README: all listed values are machine-learned estimates of what the stated method would give and should not be cited as calculations or measurements. Some random noise has been added.

What does estimated DFT (r2SCAN) give for the segregation energy (energy change on moving the dopant from inside the semiconductor to its most stable interface site) of an interstitial ruthenium atom at the junction of VCoSi (relaxed from COD 8102916) and SiGe(110) (remark: an idealized interface)? -2.51 eV.
Question: For an interface between YGe and SiGe(110) containing the gold interstitial (remark: an idealized interface), what is the energy of segregation (dopant at the optimal interface site minus dopant in the semiconductor) in estimated DFT (r2SCAN)? Answer: -1.8 eV.
For the solute segregation energy (energy with the dopant at its preferred interface site less that with it in the semiconductor) for bismuth substituting for Si at the Lu (hcp)/Si(001) interface (remark: an idealized interface), the estimated DFT (r2SCAN) value is -1.53 eV.
According to estimated DFT (r2SCAN), the segregation energy (minimum dopant energy over interface sites minus its energy within the semiconductor) for one hafnium atom in an interstitial position at the Si(111) face beneath a layer of Pt₂Ge (remark: an idealized interface) equals -2.60 eV.
Applied to the tungsten interstitial sitting between the TaS₂ (relaxed from COD 9007815) film and the Si(001) surface (remark: an idealized interface), estimated DFT (r2SCAN) gives the interfacial segregation energy as -2.0 eV.
Next is sulfur at an interstitial site at the interface of a-Ga₀.₇La₀.₃O₁.₅ on Si(001) (remark: an idealized interface; a learned potential made the glass), where estimated DFT (r2SCAN) puts the segregation energy (energy change on moving the dopant from inside the semiconductor to its most stable interface site) at -2.1 eV.
